Machine-learning estimates, not calculations

P63/mmc Hf2S(10-12) on R-3m Th3N4(0001) by surrogate r2SCAN+rVV10 (remark: this method failed a lab check: work of separation) -> work of separation 2.42 J/m²
BaAg2(011) deposited on ThIr5(0001) by surrogate r2SCAN+rVV10 -> work of separation 2.81 J/m²
NdPdBi(110) deposited on strontium titanate (110) by surrogate r2SCAN+rVV10 -> work of separation 1.42 J/m²
calcium magnesium nitride (10-11) deposited on Ba2ZrS4(001) by surrogate r2SCAN+rVV10 -> work of separation 0.55 J/m²